Estimates, from a fitted model

For each compound: ML-estimated band gap E_g [eV]; ML-estimated average atomic volume [Å^3]; ML-estimated formation energy [eV/atom]
Sr2Cu0.45Zn0.55WO6 = 2.68 12.37 -2.6
chromium indium oxide Cr3In2O12 = 2.31 15.92 -1.7
rhenium bromide Re2Br3 = 1.65 25.6 -0.40
calcium nickel molybdenum oxide Ca2NiMoO6 = 1.96 11.38 -2.5
CsSn0.37Ge0.63Br3 = 2.13 36.8 -1.3
Rb6InTe4Cl = 2.48 41.2 -1.3
K2Mg(SnSe3)2 = 1.99 30.1 -0.9
Y0.25FeC0.75O3 = 2.70 10.48 -1.9
CsSc0.08Pr1.92Ag3Se5 = 1.66 27.1 -1.3
strontium niobium iron oxide Sr2NbFeO6 = 2.12 12.49 -2.9
titanium iridium selenide Ti0.05Ir0.95Se2 = 0.80 19.46 -0.42
Hf24H56AsI9N4 = 1.59 12.26 -0.60
ordered Rb0.5K1.5Se = 2.31 38.3 -1.3
SrNa4(BO3)2 = 5.09 12.40 -2.5
Cs2PbI5.3Cl0.7 (Fm-3m) = 1.60 44.7 -1.1
RbNaTe = 2.64 36.8 -1.2
RbFeS0.3Se1.7 = 0.90 28.6 -0.9
neodymium vanadium manganese oxide Nd4V5Mn4O22 = 1.83 13.00 -2.8
Lu0.7Pr0.3PO4 = 7.94 12.12 -3.4
BaCa2MoO6 = 2.93 14.15 -2.9
Sr3CO = 1.14 22.5 -1.3
cerium scandium ytterbium oxide CeSc0.7Yb0.3O3 = 3.32 13.60 -3.9
Al0.14In0.86P = 1.71 24.6 -0.40
FeGa2Al intermetallic = 0.32 15.52 -0.24
FeSbSe = 0.26 18.14 -0.28
CdNb2O3(PO4)2 = 3.51 13.06 -2.6
lutetium dysprosium vanadium oxide Lu0.61Dy0.39VO4 = 3.63 13.14 -3.1
Cu2CdGeS3.72Se0.28 = 1.92 20.1 -0.51
CaNbN0.92I0.08O2 (Pnma, #62) = 2.17 13.06 -2.5
C1.98Mn0.02O3 (C2/m) = 3.44 12.65 -1.0
Zn0.3Sr2.7SiO = 0.90 24.7 -1.5
PbS0.2Se0.8 = 0.24 28.2 -0.49